{"formula": "gallium aluminum arsenide GaAl₂As₃", "sg": "I4̄m2", "xc": "ML-r2SCAN+rVV10", "mean lattice thermal conductivity with one isotope of each element at 300 K by the Boltzmann equation in r2SCAN [W/(m K)]": 43}
{"formula": "I4/mmm Bi₂O₂Se(101)/I4₁/a AgTcO₄(001) stack", "xc": "ML-r2SCAN+rVV10", "remark": "this method failed a lab check", "work of separation [J/m²]": 0.46}
{"formula": "LaCu₂GePt₃O₅", "sg": "R3̄m", "xc": "ML-DFT (r2SCAN)", "formation energy [eV per atom]": -1.29}
{"formula": "P63/mmc Tm(0001) on C2221 Y3TaO7(100)", "xc": "ML-r2SCAN+rVV10 with HSE06 band edges", "remark": "this method failed a lab check; 4f levels left out", "electron barrier [eV]": 0.58}
{"formula": "Ge₀.₂₈₁₂₅Si₀.₇₁₈₇₅/Sn₀.₀₉₃₇₅Si₀.₉₀₆₂₅ (substrate: GaAs(001))", "xc": "ML-HSE06 + spin-orbit coupling", "remark": "this method failed a lab check", "electron barrier from the first layer into the second [eV]": -0.01}
{"formula": "Ag₂CdGeTeSe₃", "sg": "Cm", "case": "Sb atom occupying a Ge lattice site (Sb_Ge)", "xc": "ML-hybrid DFT (HSE06)", "remark": "further charges may be stable", "transition level above valence band (+1/0) [eV]": 0.59}
{"formula": "intermetallic SrAu₂GaPt", "sg": "P4/nmm", "xc": "ML-DFT (r2SCAN)", "formation energy [eV per atom]": -0.67}
{"formula": "vanadium gallium sulfide VGaS₃", "sg": "R3m", "xc": "ML-HSE06+D3", "formation energy [eV per atom]": -0.98}
{"formula": "SiO₂/HfO₂ (amorphous, oxide dipole layer with Sc/Ta = 50/50)", "xc": "ML-DFT (r2SCAN)", "remark": "a learned potential made the glass; this method failed a lab check; the HfO2 is largely crystalline", "threshold shift [V]": -0.094}
{"formula": "Fd3̄m Ag₂MoO₄(110)/I4₁/amd ZrSiO₄(100) heterojunction", "xc": "ML-r2SCAN+rVV10 with HSE06 band edges", "valence offset (film less substrate) [eV]": 1.49}
{"formula": "Fd3̄m La₂Hf₂O₇(110) contacted by P6₃/mmc Be(0001)", "xc": "ML-r2SCAN+rVV10 with HSE06 band edges", "remark": "this method failed a lab check", "electron barrier [eV]": 2.38}
{"formula": "AgTaO3/BaZr0.25Ti0.75O3 on YLuO3(001)", "xc": "an ML model of a dielectric-dependent hybrid + spin-orbit coupling", "remark": "this method failed a lab check", "electron barrier from the first layer into the second [eV]": -0.31}